Estimates, from a fitted model

Regarding LiY0.97Er0.03F4, its ML-estimated thermal conductivity k is 4.72 W/m·K.

Regarding NaSTl, its ML-estimated thermal conductivity k is 1.43 W/m·K.

Regarding Bi2Nd2NiS7, its ML-estimated T_m is 1454 K.

Regarding CuO4Se, its ML-estimated formation enthalpy is -0.85 eV/atom.

Regarding FeHf5Sb4, its ML-estimated thermal conductivity k is 6.3 W/m·K.

Regarding Mg0.93Mn0.07O2H2, its ML-estimated compression modulus is 37.8 GPa.

Regarding AgAlSeTe, its ML-estimated energy gap is 2.3 eV.

Regarding AuNi2Pb4, its ML-estimated formation enthalpy is -0.09 eV/atom.